crystal	theory	density ρ [g cm⁻³]
glassy S-Se-Ga (13 at.% Se and 7 at.% Ga, balance S)	an ML model of a learned potential	2.44
glassy Te-S-As-Sb-Ge (22 at.% S, 17 at.% As, 15 at.% Sb and 9 at.% Ge, balance Te)	an ML model of a learned potential	4.83
glassy Se-As-Si-Ge (28 at.% As, 12 at.% Si and 6 at.% Ge, balance Se)	an ML model of a learned potential	3.81
glassy Te-Sb-S-Ge (28 at.% Sb, 10 at.% S and 7 at.% Ge, balance Te)	an ML model of a learned potential	5.62
glassy As-Se-Sb (38 at.% Se and 16 at.% Sb, balance As)	an ML model of a learned potential	4.71
glassy Ga-Se (29 at.% Se, balance Ga)	an ML model of a learned potential	4.70
glassy SiLaTiON (25.5 at.% Si, 10.6 at.% La, 1.9 at.% Ti, 44.6 at.% O and 17.4 at.% N)	an ML model of a learned potential	3.89
glassy Se-Ge-Si-As (18 at.% Ge, 15 at.% Si and 7 at.% As, balance Se)	an ML model of a learned potential	3.75